Calculated results with some random noise added

approximate HSE gives an O interstitial next to a Ti dopant on a Hf site in ferroelectric orthorhombic hafnium oxide a binding energy (neutral defects, energy cost of separating the pair) of 0.32 eV.